Machine-learning estimates, not calculations

{"formula": "monoclinic hafnium oxide", "case": "N_{i} migration, -3 charge state", "xc": "ML-estimated HSE06 hybrid DFT", "migration barrier [eV]": 2.06}